# Predictions of a model fitted to DFT for known or invented materials (not first-principles results)

1. LiRu(130) surface [I4₁/a, tetragonal]: ML-r²SCAN work function 3.21 eV
2. Mn₄Co₄Rh(10-12) surface [P-3m1, trigonal]: ML-r²SCAN work function 4.06 eV
3. V₆Mn₅Ni(011) surface [Immm, orthorhombic]: ML-r²SCAN work function 3.85 eV
4. Zr₂Co₃Re₄(105) surface [I4/mmm, tetragonal]: ML-PBEsol work function 4.28 eV